Values estimated by a neural network (not first-principles results)

Calculations on B₁₈Mn₅Mo₁₀ (Cmmm) with ML-r²SCAN yield a rigidity modulus of 196 GPa.
With ML-r²SCAN, we obtain for Ag₂AlScTe₄ (I-4) a heat of formation of -0.60 eV atom⁻¹.
Calculations on a pair of Ge_Y and Y_Ge antisite defects in Ge₁₀Y₁₁ (I4/mmm) (charge: 0) with ML-r²SCAN yield a total energy change on exchanging the positions of two nearby atoms of 2.76 eV.
With ML-r2SCAN+rVV10, we obtain for MgO(100) on top of Ag₂GeS₃(010) (remark: this method failed a lab check) a work of separation W_sep of 0.44 J m⁻².
Calculations on tungsten containing dissolved tantalum at 700 kelvin with ML-r²SCAN yield a ΔG_seg (bulk → GB) of -0.20 eV.
Calculations on amorphous La46Al46As8 oxide with ML-r²SCAN (remark: a learned potential made the glass) yield a formation energy E_f of -3.32 eV atom⁻¹.
With ML-HSE06+SOC, we obtain for an InₓGa₁₋ₓSb (x = 0.25)/AlₓGa₁₋ₓSb (x = 0.75) heterostructure, (001) orientation, at the in-plane lattice constant of GaAs₀.₀₆₂₅Sb₀.₉₃₇₅ (remark: this method failed a lab check) a conduction band lineup (second layer measured from the first layer) of 0.50 eV.
Calculations on the ZnO(000-1)/Li interface with ML-r²SCAN yield a specific interfacial energy of -6.68 J m⁻².
With ML-HSE06, we obtain for CrLa₂O₁₅Sn₄ (Cmmm) an optical dielectric constant of 4.76.
Calculations on a-Si₀.₆₄Se₀.₃₆ with ML-r2SCAN+rVV10 (remark: a learned potential made the glass) yield a ΔE_f of -0.11 eV atom⁻¹.
With ML-HSE06, we obtain for a-Mg₀.₆₃Si₀.₂₅Ta₀.₀₆Al₀.₀₆O₁.₃₇ (remark: a learned potential made the glass) a predicted gap with tail states of 5.15 eV.
With ML-r²SCAN, we obtain for HfMo2AlN (Cmcm) an unscreened plasma frequency ω_p from the r²SCAN functional of 3.78 eV.
Calculations on ZnScInF6 (P312) with ML-r²SCAN (remark: without LO-TO splitting) yield a maximum zone-center phonon frequency (no LO-TO splitting) of 480 cm^-1.
With ML-r²SCAN, we obtain for AgHfZnZr (F-43m) a predicted E_g of 0.00 eV.
Calculations on FeAs₂(010) on top of LaB₆(111) with ML-r2SCAN+rVV10 (remark: this method failed a lab check) yield a work of separation W_sep of 1.31 J m⁻².
With ML-r2SCAN with HSE06 band edges, we obtain for a vacancy on the Cu sublattice (V_Cu) in AlCu₂GaS₄ (I-42m) (at the defect's most favorable μ limit) (remark: further charges may be stable) a defect formation energy with E_F halfway between the VBM and CBM of -0.33 eV.
Calculations on Al(110) on top of Ti₅Si₃(10-10) with ML-r2SCAN+rVV10 (remark: this method failed a lab check) yield a work of separation W_sep of 3.42 J m⁻².
With ML-r2SCAN+rVV10, we obtain for K₃LaNp₂Te₆ (C2/c) a predicted E_g of 1.11 eV.
Calculations on amorphous N60Ti40 oxynitride with 33% N with ML-r²SCAN (remark: a learned potential made the glass) yield a total dielectric constant (electronic + ionic) of 16.5.
With ML-r²SCAN, we obtain for BiTaO₄ (bismuth orthotantalate) (Imm2) a bulk modulus of 98 GPa.
With ML-r²SCAN, we obtain for B₁₀Ca₂Rh (Pmm2) a rigidity modulus of 116 GPa.
With ML-r²SCAN, we obtain for Sb₄Zr₅ (P6₃/mcm) a plasma energy ħω_p of 2.93 eV.
With ML-r2SCAN+rVV10, we obtain for the interface between Rh(111) and B-ended W₂B(001) (CuAl2 structure) (remark: this method failed a lab check) a work of separation W_sep of 5.01 J m⁻².
Calculations on a (010)-oriented ErFO₃Se surface (P2₁/c) (from the bulk band edges) with ML-HSE06 (remark: 4f levels left out) yield a VBM depth below vacuum of 8.22 eV.